According to ML-DFT-r2SCAN, BeZnSi2As4 (No. 82) has a static dielectric constant of 11.6.

According to ML-r²SCAN and r²SCAN+rVV10, Sr2HgP2 (Ibam) has a static dielectric constant of 21.3.